Neural-network predictions for possibly hypothetical materials:

When H vacancy in Na2BeH4 [Pnma] is calculated with ML-HSE06 hybrid DFT (remark: further charges may be stable), the (0/-) CTL above the VBM is 4.86 eV. When a substitutional Sn impurity at the As site (Sn_{As}) in monoclinic NaAsN2 [Cc] is calculated with ML-r2SCAN with HSE06 band edges (remark: further charges may be stable), the (0/-) CTL above the VBM is 1.28 eV. When N on O's site in La4AlGa3O12 [P3121] is calculated with ML-HSE06 hybrid DFT (remark: further charges may be stable), the (0/-) CTL above the VBM is 1.88 eV. We ran ML-r2SCAN+rVV10 with HSE06 band edges on a Rb monovacancy (V_{Rb}) in monoclinic Rb3BAs2 [C2/c] (remark: further charges may be stable) and found that its (0/-) CTL above the VBM is 0.39 eV. We ran ML-r2SCAN with HSE06 band edges on interstitial Zr (Zr_{i}) in triclinic SZO [P-1] (remark: further charges may be stable) and found that its (0/-) CTL above the VBM is 5.10 eV. When interstitial Al (Al_{i}) in monoclinic Mg3Al2N4 [C2/c] is calculated with ML-r2SCAN with HSE06 band edges (remark: further charges may be stable), the (0/-) CTL above the VBM is 3.85 eV. We ran ML-HSE06 hybrid DFT on a substitutional C impurity at the P site (C_{P}) in chalcopyrite Ga0.5Al0.5P (remark: further charges may be stable) and found that its (0/-) CTL above the VBM is 0.04 eV. When a Ca monovacancy (V_{Ca}) in monoclinic Na2Ca6Si4O15 [P2/c] is calculated with ML-HSE06 hybrid DFT (remark: further charges may be stable), the (0/-) CTL above the VBM is 0.85 eV. We ran ML-HSE06 hybrid DFT on N on O's site in Na3SbO3 [I-43m] (remark: further charges may be stable) and found that its (0/-) CTL above the VBM is 2.02 eV. We ran ML-r2SCAN with HSE06 band edges on a substitutional Nb impurity at the Hf site (Nb_{Hf}) in alpha-hafnium tungstate (remark: further charges may be stable) and found that its (0/-) CTL above the VBM is 4.49 eV. When Li on Mg's site in MgCdTeSe [R3m] is calculated with ML-r2SCAN+rVV10 with HSE06 band edges (remark: further charges may be stable), the (0/-) CTL above the VBM is 0.09 eV. We ran ML-HSE06 hybrid DFT on a substitutional Be impurity at the Al site (Be_{Al}) in orthorhombic Zn2AlPSe2 [Cmc2_1] (remark: further charges may be stable) and found that its (0/-) CTL above the VBM is 0.26 eV. We ran ML-r2SCAN+rVV10 with HSE06 band edges on a substitutional Mg impurity at the Ga site (Mg_{Ga}) in triclinic ordered Ga2Se2.25S0.75 [P1] (remark: further charges may be stable) and found that its (0/-) CTL above the VBM is 0.71 eV. When a substitutional O impurity at the N site (O_{N}) in cubic aluminum nitride [Fm-3m] is calculated with ML-HSE06 hybrid DFT (remark: further charges may be stable), the (0/-) CTL above the VBM is 5.76 eV. When Ga on Ge's site in BaGeF6 [R-3m] is calculated with ML-HSE06 hybrid DFT (remark: further charges may be stable), the (0/-) CTL above the VBM is 1.43 eV. We ran ML-HSE06 hybrid DFT on a substitutional P impurity at the S site (P_{S}) in hexagonal gallium sesquisulfide [P6_1] (remark: further charges may be stable) and found that its (0/-) CTL above the VBM is 0.80 eV.